ML-r2SCAN gives amorphous Y27.2Si12.1Sc3.9O28.4N28.4 (remark: a learned potential made the glass) an ε_s of 18.
ML-HSE06 gives At3BrMg2 [Cc] a predicted VBM–CBM gap of 3.5 eV.